Machine-learning estimates for known or invented materials (not first-principles results)

With ML-HSE06 hybrid DFT, we obtain for N on O's site in Y3AlO6 (Cmc21) (remark: further charges may be stable) a donor ionization energy (+/0) of 4.43 eV.
Calculations on As$_\text{Al}$ in Al$_2$GeN$_4$Zn (I$\bar{4}$2m) with ML-HSE06 hybrid DFT (remark: further charges may be stable) yield a donor ionization energy (+/0) of 1.39 eV.